| compound | symmetry | theory | me* [m0] |
|---|---|---|---|
| CuGaF5 | C2/m | ML-r²SCAN+U | 16.3 |
| CdGaAsS | I212121 | ML-r²SCAN+rVV10 | 0.099 |
| MgMnFO4 | Pnma | ML-r²SCAN+U | 3.7 |
| LiNO3·3H2O | Cmcm | ML-r²SCAN+rVV10 | 4.9 |